Machine-learning estimates for known or invented materials.

| Compound | Symmetry | Functional | Young's modulus (Y) [GPa] |
|---|---|---|---|
| MnPd$_{8}$Ge$_{2}$ | No. 12 | ML-r2SCAN | 111 |